Compound  Space group  System  Theory  Formation energy of a close antisite pair [eV]
CdSi7P2  I-4m2  one silicon and one cadmium atom with their lattice sites swapped, charge: 0  ML-DFT (r2SCAN)  0.77
yttrium selenide (YSe)  Pbcm  one yttrium and one selenium atom with their lattice sites swapped, charge: 0  ML-r²SCAN+rVV10  6.92
Ra6BiAl(BO3)6  R-3  one bismuth and one radium atom with their lattice sites swapped, charge: 0  ML-DFT (r2SCAN)  0.63
calcium zinc silicide (Ca3Zn2Si3)  Cmcm  one zinc and one calcium atom with their lattice sites swapped, charge: 0  ML-DFT (r2SCAN)  2.33
Sc-V-Ag compound ScVAg  P4/nmm  one vanadium and one scandium atom with their lattice sites swapped, charge: 0  ML-DFT (r2SCAN)  1.35
Ca-Mg-Pd compound Ca2MgPd2  Immm  one calcium and one magnesium atom with their lattice sites swapped, charge: 0  ML-DFT (r2SCAN)  0.96
zirconium germanide (Zr5Ge3)  I4/mcm  one germanium and one zirconium atom with their lattice sites swapped, charge: 0  ML-DFT (r2SCAN)  3.65
Mn-Ru compound MnRu  P4/mmm  one ruthenium and one manganese atom with their lattice sites swapped, charge: 0  ML-DFT (r2SCAN)  0.41
ordered CsAs0.25P0.75  Amm2  one arsenic and one cesium atom with their lattice sites swapped, charge: 0  ML-r²SCAN+rVV10  2.61
Sc-Co-Ni compound Sc6CoNi2  Immm  one nickel and one cobalt atom with their lattice sites swapped, charge: 0  ML-DFT (r2SCAN)  0.04
Sc-Pt-Sn compound ScPt2Sn  Fm-3m  one platinum and one scandium atom with their lattice sites swapped, charge: 0  ML-DFT (r2SCAN)  2.04
Mg-Pt-In compound Mg5PtIn  P4/mmm  one magnesium and one platinum atom with their lattice sites swapped, charge: 0  ML-DFT (r2SCAN)  1.87